These calculated values have been blurred a little, so none is exact.

The table lists the approximate HSE binding energy (positive if they attract) (between neutral defects) for the Si_Al–Mg_Al center in θ-Al2O3 (C2/m) as 6.2 eV.
Approximate HSE binding energy (positive if they attract) (between neutral defects) for the Li_i–Zr_Hf center in monoclinic HfO2 (remark: some electrons of Zr_Hf–Li_i(0) may be the host's own): about -0.02 eV.
The approximate HSE number for the binding energy (positive if they attract) (between neutral defects) of Al on Ga's site next to Be on Ga's site in wurtzite GaN (P63mc) is about -0.18 eV.
The approximate HSE number for the binding energy (positive if they attract) (between neutral defects) of the H_i–Si_Ga center in β-Ga2O3 is 0.0 eV.
In this work, the binding energy (positive if they attract) (between neutral defects) for the Al_Si–Al_Si center in zircon (O4SiZr) at the approximate HSE level is 0.58 eV.
The binding energy (positive if they attract) (between neutral defects) for the Ge_Zr–C_O center in monoclinic O2Zr (P21/c), according to approximate HSE, is about 2.06 eV.
Evaluating the binding energy (positive if they attract) (between neutral defects) for the Sr_Hf–La_Zr center in HfO4Zr (Pc, ordered alloy phase) with approximate HSE gives 0.56 eV.
For a system consisting of the Nb_Ti–Mg_Ti center in anatase (O2Ti), the approximate HSE binding energy (positive if they attract) (between neutral defects) is 2.57 eV.
Property: binding energy (positive if they attract) (between neutral defects); system: S on P's site next to Te on P's site in zinc-blende GaP (F-43m) (remark: the host may rearrange around S_P–Te_P(0)); approximate HSE value: 0.76 eV.
Here the binding energy (positive if they attract) (between neutral defects) for the Ni_i–B_Si center in diamond cubic Si is given by approximate HSE as about 1.00 eV.
In approximate HSE, the binding energy (positive if they attract) (between neutral defects) associated with the Li_i–In_Ga center in hexagonal GaN is -0.29 eV.
